a (0 1 1)-oriented CsZnO surface in No. 71 was studied in ML-r2SCAN+rVV10, where its E_vac − E_VBM equals 2.09 eV.